Surrogate-model predictions

{"compound": "ZnS", "system": "F on S moving with a neighbouring V_S in the +1 charge state, zinc-blende", "method": "ML-predicted r2SCAN", "activation energy for migration [eV]": 2.57}
{"compound": "zircon, ZrSiO4", "system": "single Cl atom replacing O adjacent to one La atom in place of a host Zr atom", "method": "surrogate HSE06", "remark": "shallow levels aren't counted", "position of the +1/0 level above the VBM [eV]": 0.39}
{"compound": "bixbyite In2O3", "system": "In substituting for O paired with an extra, interstitial Cr atom", "method": "ML-HSE06", "binding energy (positive if they attract) (In_O(-1) + Cr_i(+1) → In_O–Cr_i(0)) [eV]": 1.6}
{"compound": "quartz-type GeO2", "system": "nearest-neighbour pair of B at a site normally held by Ge and Si occupying one O site", "method": "ML-HSE06", "remark": "shallow levels aren't counted", "0/-1 level, VBM-referenced [eV]": 3.87}
{"compound": "WC-type TaN", "space_group": "No. 187", "system": "N-vacancy-assisted migration of N-site vanadium", "method": "ML-r²SCAN", "migration barrier [eV]": 4.66}
{"compound": "wurtzite AlN", "system": "Lu in place of one Al atom beside Li in place of one Al atom", "method": "ML-predicted HSE06", "remark": "shallow levels aren't counted", "energy of the +1/0 transition above the valence band top [eV]": 0.7}
{"compound": "silicon", "system": "Sc on Si's site next to interstitial Fe", "method": "ML-predicted HSE06", "remark": "shallow levels aren't counted", "(+1/0) level measured from the valence band maximum [eV]": 0.29}
{"compound": "CuAu-I ordered InGaAs2", "system": "Si_Ga-Y_In pair, an ordered alloy", "method": "surrogate HSE06", "binding energy (positive if they attract) (Si_Ga(+1) + Y_In(0) → Si_Ga–Y_In(+1)) [eV]": 0.01}
{"compound": "GaP", "space_group": "F-43m", "system": "interstitial Sb atoms with charge -1, zinc-blende", "method": "estimated r2SCAN", "migration energy [eV]": 0.94}
{"compound": "α-Al2O3", "system": "extra Cu atom between lattice sites with an extra Cu atom between lattice sites as its nearest neighbour", "method": "ML-HSE06", "remark": "shallow levels aren't counted", "ε(+5/+4) − E_V [eV]": 0.22}
{"compound": "hexagonal La2O3", "space_group": "P-3m1", "system": "Zr-on-La substitution directly beside the Be-on-La substitution", "method": "estimated HSE06", "binding energy (positive if they attract) (Be_La(+2) + Zr_La(+1) → Be_La–Zr_La(+3)) [eV]": 0.28}
{"compound": "α-quartz SiO2", "space_group": "P3221", "system": "gallium in place of one silicon atom paired with tellurium in place of one oxygen atom", "method": "surrogate HSE06", "binding energy (positive if they attract) (Ga_Si(+1) + Te_O(+2) → Ga_Si–Te_O(+3)) [eV]": 4.66}
{"compound": "HfZrO4", "space_group": "Pc", "system": "Al on Zr's site next to Sr on Zr's site, an ordered alloy", "method": "estimated HSE06", "remark": "shallow levels aren't counted", "transition level above valence band (-1/-3) [eV]": 1.85}
{"compound": "Si3N4", "space_group": "P63/m", "system": "interstitial Zn atoms with charge +2, β-phase", "method": "surrogate r2SCAN", "migration barrier [eV]": 0.04}
{"compound": "β-Ga2O3", "system": "C_i-Na_i complex", "method": "ML-HSE06", "remark": "shallow levels aren't counted", "transition level above valence band (+3/+2) [eV]": 2.02}
{"compound": "Si2N2O", "space_group": "Cmc21", "system": "interstitial ruthenium diffusion, orthorhombic, charge +2", "method": "surrogate r2SCAN", "activation energy for migration [eV]": 0.82}
{"compound": "monoclinic zirconia", "system": "O self-interstitial next to vanadium in an interstitial position", "method": "ML-estimated HSE", "remark": "shallow levels aren't counted", "(0/+1) level relative to the valence band maximum [eV]": 2.94}
{"compound": "wurtzite GaN", "system": "C_N substitution next to titanium at a gallium site", "method": "ML-predicted HSE06", "neutral binding energy [eV]": 2.82}
{"compound": "diamond-cubic Ge", "space_group": "Fd-3m", "system": "complex of a Ga atom occupying a Ge site and an O atom at an interstitial site", "method": "surrogate HSE06", "binding energy (positive if they attract) (Fermi level at the valence band's top) [eV]": 0.12}
{"compound": "polar orthorhombic HfO2", "system": "complex of Na at a Hf site and an O atom at an interstitial site", "method": "ML-HSE06", "energy gain upon Na_Hf(-3) + O_i(0) → Na_Hf–O_i(-3) [eV]": 0.78}
{"compound": "hexagonal BN", "system": "Ca_B-V_B pair", "method": "ML-estimated HSE06", "pair binding energy (Ca_B(-1) + v_B(-2) → Ca_B–v_B(-3)) [eV]": 1}
{"compound": "4H-SiC", "space_group": "P63mc", "system": "interstitial O atom adjacent to the Se_Si substitutional defect", "method": "ML-predicted HSE06", "binding energy, neutral complex from neutral partners [eV]": 1.87}
{"compound": "zinc-blende GaAs", "system": "Sr_Ga-Cr_i complex", "method": "ML-predicted HSE06", "binding energy (positive if they attract) (Sr_Ga(-1) + Cr_i(0) → Sr_Ga–Cr_i(-1)) [eV]": 0.27}
{"compound": "fcc Au", "system": "Ag on the Au site paired with a Au vacancy", "method": "ML-estimated r2SCAN", "migration barrier [eV]": 0.85}